Estimates, from a fitted model

Each compound, then its ML-estimated band gap [electron volts]
Be2SnSe4 | 1.9
AlSBr | 4.6
TmTl4Te6Sb3Se2 | 0.41
thulium orthotantalate (C2/c, no. 15) | 5.1
Cd0.2Ga0.6Sb0.8Te0.4 | 0.72
ClCuHgTe | 1.9
Li2Nb4O11 | 3.7
BrLuO2Pb | 3.5
BaLi0.95K0.05BS3 | 3.5
RbSb(SO4)2 | 4.6
Cs2Zr0.96B0.04Cl6 | 4.6
BaScSr0.05Ca0.95N2 | 1.4
LiFe(BrO3)4 | 2.8
Ba1.98Be0.02ZnSi2S7 | 4.1
Dy0.5Sb0.5SBr | 2.1
Ba4.95Eu0.05B3O9F | 4.9
Zn1.75Cd1.25P2 | 1.0
Br6Sn4O (Imm2, no. 44) | 2.6
Y0.98La0.02PSe4 (P-1, no. 2) | 1.9
TlGa0.47In0.53Se2 | 1.5
Cu0.83Ag1.17ZnSnSe4 | 1.0
Bi1.84Sb0.16Se3 (Pnma, no. 62) | 0.80
Sm2SiB2O8 | 6.7
Ce2Cd2Sn3Pb2Se11 | 0.9